ML estimates (not calculations):

Crystal, Method, Shortest distance across the interface [Å]
"tetragonal yttrium tetraboride (001) on a cubic carbon(110) substrate, fit 2", ML-r2SCAN+rVV10, 1.69
"cubic strontium selenide (100) on a tetragonal hafnium germanate (112) substrate, fit 2", ML-r2SCAN+rVV10, 2.35
F-43m CdS(110) on P63/mmc Re(0001), ML-r2SCAN+rVV10, 2.43
I41/a SrWO4(001) on P63/mmc MoSe2(0001), ML-r2SCAN+rVV10, 3.09
hexagonal strontium(0001) on an orthorhombic dinickel germanide (100) substrate, ML-r2SCAN+rVV10, 2.78
P21/c Co2Al9(101) on P6/mmm Li3N(10-10), ML-r2SCAN+rVV10, 1.85
cubic rubidium hydride (110) on a cubic rhodium silicide (110) substrate, ML-r2SCAN+rVV10, 1.50
P-3m1 PtTe2(0001) on Pnnm InS(101), ML-r2SCAN+rVV10, 3.08
tetragonal calcium tungstate (112) on a cubic barium oxide (100) substrate, ML-r2SCAN+rVV10, 2.28
cubic rhodium(111) on a rhombohedral zinc silicate (11-20) substrate, ML-r2SCAN+rVV10, 2.04
"cubic trinickel silicide (111) on a cubic hafnium oxide (110) substrate, fit 2", ML-r2SCAN+rVV10, 1.87
orthorhombic BaPd(010) on a hexagonal titanium aluminum carbide 312 (0001) substrate, ML-r2SCAN+rVV10, 2.70
Ia-3 La2O3(110) on Im-3m Ta(110), ML-r2SCAN+rVV10, 2.03
rhombohedral zinc metagermanate (0001) on a tetragonal copper aluminum disulfide (101) substrate, ML-r2SCAN+rVV10, 1.84
orthorhombic FeAl3Si2(001) on an orthorhombic lanthanum yttrium oxide (001) substrate, ML-r2SCAN+rVV10, 1.80
Fm-3m KF(100) on Pnnm OsP2(010), ML-r2SCAN+rVV10, 3.17
orthorhombic iron carbide (010) on a trigonal lead metaantimonate (10-11) substrate, ML-r2SCAN+rVV10, 1.88
tetragonal magnesium fluoride (110) on an orthorhombic aluminum tantalate (010) substrate, ML-r2SCAN+rVV10, 1.92
cubic PrHg(100) on a cubic LuRh2(110) substrate, ML-r2SCAN+rVV10, 2.73
"tantalum nitride (10-10) [P-6m2] on a monoclinic Ni3Sn4(20-1) substrate, fit 2", ML-r2SCAN+rVV10, 1.95
F-43m GaN(110) on Fm-3m K2Se(110), ML-r2SCAN+rVV10, 2.54
Pm-3m NbRh3(110) on Pm-3m CsBr(110), ML-r2SCAN+rVV10, 2.65
orthorhombic strontium zinc oxide (001) on a cubic LaMg3(111) substrate, ML-r2SCAN+rVV10, 2.00
Fm-3m ScSe(100) on P6/mmm TaB2(10-11), ML-r2SCAN+rVV10, 2.36
cubic platinum(111) on an orthorhombic BaPd(010) substrate, ML-r2SCAN+rVV10, 2.70
orthorhombic barium carbonate (001) on an orthorhombic Y3TaO7(110) substrate, ML-r2SCAN+rVV10, 2.29
orthorhombic Ba3GeO(010) on a cubic zinc sulfide (110) substrate, ML-r2SCAN+rVV10, 1.88
trigonal ditantalum nitride (10-10) on a cubic indium phosphide (110) substrate, ML-r2SCAN+rVV10, 2.42
tetragonal indium(101) on a cubic Cu15Si4(100) substrate, ML-r2SCAN+rVV10, 2.61
tetragonal thulium oxyiodide (001) on a monoclinic zirconium molybdate (001) substrate, ML-r2SCAN+rVV10, 3.24
Pm-3m SrTl(110) on P4/mmm CoPt(101), ML-r2SCAN+rVV10, 2.79
tetragonal pentaniobium trisilicide (110) on a tetragonal NbBO4(100) substrate, ML-r2SCAN+rVV10, 1.99